Estimates, from a fitted model

For each compound: ML-estimated lattice constant a [Angstrom]; ML-estimated bulk modulus [GPa]; ML-estimated Debye temperature θ_D [kelvins]
Cr3Al7IO13 (F-43c) 8.86 160 602
CaSi3Rh (I4mm) 4.196 104 373
Ta0.335Nb0.3082W0.0268Hf0.11Zr0.11Ti0.11 (Im-3m) 3.807 143 222
Ca2ScO3FeAs (P4/nmm) 3.862 96 396
intermetallic SmAg4Au (F-43m) 7.82 100 202
Na3Ba3P4Ga (P63mc) 9.43 37.6 261
intermetallic PrBi13 (Fm-3c) 9.86 41.7 116
silver aluminum rhodium oxide (AgAl2Rh3O8) (F-43m) 8.27 200 436
CoTlAs3Se6 (P31c) 8.28 25.2 168
Hf2CO (P63/mmc) 3.220 249 441
copper cerium cobalt antimonide (Cu0.0085Ce0.1615Co4Sb11.64) (Im-3) 9.52 95 308
potassium indium fluoride (K2InF5) (P4/mmm) 5.791 28.7 266
Ga2Pb2O7 (Fd-3m) 10.02 192 397
Cd3Ca3S2O12 (I4132) 9.23 88 376
yttrium nickel phosphide (Y2Ni12P7) (P63/m) 9.21 178 441
calcium iron tungsten hydride (Ca3FeWH6) (R-3c) 8.56 64 404